Calculated results with some random noise added

With approximate HSE06, we obtain for Hf vacancy in HfZrO4 in Pc (an ordered alloy) (remark: v_Hf can rearrange into a lower defect) an ε(-4/-2) − E_v of 1.66 eV.

Calculations on V_O–Hf_Ga in beta-gallium oxide in C2/m with approximate HSE06 (remark: at or just beyond a band edge in HSE06) yield an ε(0/+1) − E_v of 4.37 eV.

Calculations on Ti on Hf's site next to a vacancy of O in monoclinic HfO2 in P21/c with approximate HSE06 yield an association energy ((Ti_Hf–V_O)⁺² formed from Ti_Hf⁰ + V_O⁺², positive if bound) of 0.2 eV.

With approximate HSE06, we obtain for lanthanum interstitial migration in 4H-silicon carbide (+3 charge state) a migration barrier within the (0 0 1) plane of 2.69 eV.

Calculations on Al on Si's site next to a vacancy of Si in diamond cubic Si in Fd-3m with approximate HSE06 yield an association energy (neutral pair from neutral constituents, positive if bound) of 1.19 eV.

Calculations on N_O–C_Al in sapphire (alumina) with approximate HSE06 yield an association energy (neutral pair from neutral constituents, positive if bound) of 4.86 eV.

With approximate HSE06, we obtain for Ti_Zr–Si_Zr in monoclinic zirconia (remark: some electrons of Si_Zr–Ti_Zr(-2) may be the host's own) an ε(-2/-1) − E_v of 4.84 eV.

Calculations on Mo on In's site next to Sn on In's site in bixbyite In2O3 in Ia-3 with approximate HSE06 yield an association energy (Fermi level at the host's own trapped hole's level, positive if bound) of -1.48 eV.